Surrogate-model predictions

{"compound": "wurtzite GaN", "space_group": "No. 186", "system": "carbon-lithium pair (C_Ga–Li_i)", "method": "estimated HSE06", "complex binding energy for C_Ga⁺¹ + Li_i⁺¹ + e⁻ -> (C_Ga–Li_i)⁺¹ (> 0 is attractive) [eV]": 0.66}
{"compound": "CaF2", "space_group": "No. 225", "system": "copper-yttrium pair (Cu_Ca–Y_Ca)", "method": "ML-predicted HSE06", "complex binding energy for Cu_Ca⁺¹ + Y_Ca⁺¹ -> (Cu_Ca–Y_Ca)⁺² (> 0 is attractive) [eV]": -0.04}
{"compound": "bixbyite In2O3", "system": "interstitial phosphorus diffusion, 1- charge state", "method": "ML-predicted r2SCAN", "migration barrier [eV]": 1.7}
{"compound": "wurtzite AlN", "space_group": "No. 186", "system": "vacancy-sodium pair (Va_Al–Na_i)", "method": "ML-predicted HSE06", "remark": "shallow levels aren't counted", "E(+1/0) - E_VBM [eV]": 1.07}
{"compound": "monoclinic ZrO2", "space_group": "No. 14", "system": "potassium-niobium pair (K_Zr–Nb_Zr)", "method": "ML-predicted HSE06", "remark": "shallow levels aren't counted", "E(-2/-3) - E_VBM [eV]": 4.45}
{"compound": "zinc-blende GaAs", "space_group": "No. 216", "system": "chlorine-indium pair (Cl_As–In_Ga)", "method": "ML-estimated HSE06", "complex binding energy for neutral defects (> 0 is attractive) [eV]": 0.42}
{"compound": "cubic BAs", "space_group": "No. 216", "system": "aluminum-vacancy pair (Al_B–Va_As)", "method": "ML-estimated HSE06", "remark": "shallow levels aren't counted", "E_CBM - E(+1/0) [eV]": 1.23}
{"compound": "B1 MgO", "system": "aluminum-sodium pair (Al_Mg–Na_i)", "method": "ML-predicted HSE06", "complex binding energy for Al_Mg⁺¹ + Na_i⁺¹ + 2 e⁻ -> (Al_Mg–Na_i)⁰ (> 0 is attractive) [eV]": 0.06}